Rough figures, taken from calculations and perturbed at random

* monoclinic HfO2 (P21/c), one Zr atom in place of a host Hf atom with the Al-on-Hf substitution as its nearest neighbour: approximate HSE06 complex binding energy for total charge -1 -0.75 eV